Machine-learning estimates, not calculations

At the ML-r²SCAN+rVV10 level, a tetragonal Ta3B2(111)/monoclinic Nb2Se(001) stack shows a work of separation of 2.9 J/m2. According to ML-r²SCAN+rVV10, a hexagonal Ti2InN(10-10)/trigonal HfTe2(0001) stack has a work of separation of 0.7 J/m2. According to ML-r²SCAN+rVV10, a trigonal Ta2C(01-11)/orthorhombic Hf3AlN(010) stack has a work of separation of 4 J/m2. According to ML-r²SCAN+rVV10, Fd-3m Si(111) on R-3m RbDyO2(10-14) has a work of separation of 1.4 J/m2. At the ML-r²SCAN+rVV10 level, Fm-3m Ir(111) on P4/mmm K2PdCl4(100) (remark: this method failed a lab check: work of separation) shows a work of separation of 0.4 J/m2. At the ML-r²SCAN+rVV10 level, a fluorite-type NiSi2(110)/orthorhombic CaTiO3(010) stack (remark: this method failed a lab check: work of separation) shows a work of separation of 1 J/m2. At the ML-r²SCAN+rVV10 level, a hexagonal Nb4AlC3(0001)/cubic Cu3TaSe4(110) stack (remark: this method failed a lab check: work of separation) shows a work of separation of 1.8 J/m2. At the ML-r²SCAN+rVV10 level, a hexagonal Hf(10-11)/cubic TiW(110) [bcc (110)] stack shows a work of separation of 4.1 J/m2.